Within ML-DFT-r2SCAN, Hf5Al6Ir8Au (space group P4/nmm) is found to have an ω_p of 3.4 eV.
O8Pu8Se7Te (space group P2) was studied in ML-r2SCANh, where its heat of formation equals -2.7 eV per atom.
a (010)-oriented Li5Ni7 surface (space group C2/m) was studied in an ML model of the study of adsorption in HSE06 (starting from r2SCAN+rVV10's structures), where its DFT-HSE06 adsorption energy of atomic sulfur equals -2.8 eV.
Within ML-DFT-r2SCAN, As4CaIn3NaOs (space group P2) is found to have a predicted VBM–CBM gap of 0.0 eV.
Ga15Gd8IrO36 (space group P2) was studied in ML-r2SCANh, where its predicted VBM–CBM gap equals 3.1 eV.
Within an ML model of the study of a defect (r2SCAN, against HSE06's band edges), a native O interstitial (O_{i}) in O3SiZn (space group R3c) (remark: further charges may be stable) is found to have a defect formation energy at mid-gap under the most favorable growth conditions of 4.5 eV.
Within ML-DFT-r2SCAN, Bi7MoSi8O28 (space group P1) is found to have a predicted VBM–CBM gap of 1.6 eV.
Within ML-DFT-r2SCAN, Ca3Cd4CuGe3Sr2 (space group P3) is found to have an ω_p of 2.4 eV.
Within ML-r2SCAN+rVV10 with HSE06 band edges, a PtTe contact to single-layer GeSe (remark: this method failed a lab check) is found to have a barrier height Φ_Bn of 1.4 eV.
Within ML-DFT-r2SCAN, AgAlHg2Te4 (space group I-42m) is found to have a m_h of 0.6 mₑ.
Within ML-r2SCAN+rVV10, non-crystalline Te0.49Ge0.27Si0.18Ag0.06 (remark: a learned potential made the glass) is found to have a density of 5.2 g/cm^3.
Within ML-r2SCAN+rVV10 with HSE06 band edges, R-3m SrCN2(01-12) on top of Pnnm RuSb2(010) is found to have a valence band step from RuSb2 to SrCN2 of -1.3 eV.
Within ML-DFT-HSE06, a Li interstitial (Li_{i}) in Al2Mo3O12 (space group Pbcn) (remark: further charges may be stable) is found to have a (1+/0) charge transition level above the VBM of 4.3 eV.
P6/mmm CoSn(10-10) on a P6/mmm LaCu2(0001) substrate was studied in ML-r2SCAN+rVV10 (remark: this method failed a lab check), where its work of separation per unit area equals 2.9 J m⁻².
Within ML-r2SCAN+rVV10, amorphous Al38Sr36La26 oxynitride with 45% N (remark: a learned potential made the glass) is found to have an E_form of -2.3 eV per atom.
Within ML-HSE06 + spin-orbit coupling, the AlP0.375Sb0.625/In0.125Al0.625Ga0.25As0.1875Sb0.8125 interface, coherently strained to (001)-oriented In0.8125Ga0.1875P (remark: this method failed a lab check) is found to have a conduction band step from AlP0.375Sb0.625 to In0.125Al0.625Ga0.25As0.1875Sb0.8125 of 0.2 eV.
Within ML-DFT-r2SCAN, TaS2 on top of Ga2AsP(110) is found to have a specific interfacial energy of 0.5 J m⁻².
Cu5Hf4Ni6O20Ti2 (space group C2/c) was studied in ML-r2SCAN+U, where its predicted VBM–CBM gap equals 0.9 eV.
As3Ta2 (space group C2/m) was studied in ML-DFT-r2SCAN, where its ω_p equals 2.9 eV.
Within ML-r2SCAN+rVV10 with HSE06 band edges, Pnma ThS2(001) with a Pm-3m ScAl3(110) overlayer, fit 2 (remark: this method failed a lab check) is found to have a barrier height Φ_Bn of 0.0 eV.
Vac_{Co} migration in Br2Co (space group R-3m) (ion charge: 2, path: the easiest) was studied in ML-HSE06 on a learned potential's paths, where its activation energy for migration equals 0.8 eV.
Within ML-HSE06 + spin-orbit coupling, Al0.75Ga0.25P/AlAs0.9375Sb0.0625 on AlP(110) (remark: this method failed a lab check) is found to have a conduction band step from Al0.75Ga0.25P to AlAs0.9375Sb0.0625 of -0.2 eV.
non-crystalline Se0.87Ge0.06Ga0.04Sb0.03 was studied in an ML model of a learned potential, where its density equals 4.2 g/cm^3.
Bi2O24Ru7S7 (space group I4mm) was studied in ML-DFT-HSE06, where its predicted VBM–CBM gap equals 1.7 eV.